Learned estimates of DFT results

[ML-r2SCAN+rVV10] Sc2Si4SnO12 (#44): incompressibility = 109 GPa
[ML-DFT-LDA] Na (#166), (0001) surface plane: work function φ = 2.96 eV
[ML-r2SCAN+rVV10] Be15WS16 (#217) (remark: without LO-TO splitting): highest Γ-point phonon frequency = 669 cm^-1
[ML-r2SCAN meta-GGA] HfZrRe2Br14 (#3): estimated E_gap = 1.04 eV
[ML-r2SCAN meta-GGA] Ba2AlGe2 (C2/m), neutral Ge vacancy, Ge-rich: ΔEf = 1.25 eV
[ML-r2SCAN meta-GGA] Y18Mg3TiTe2Se15 (#129): ρ(300 K) = 56 μΩ cm
[ML-G0W0@HSE06 with spin-orbit coupling] Sc5YN6 (#12): estimated E_gap = 1.02 eV
[ML-r2SCAN meta-GGA] NaHoZn6S8 (#71): Tr(κL)/3 of the isotopically pure material at 300 K (BTE, r2SCAN functional) = 3.09 W m-1 K-1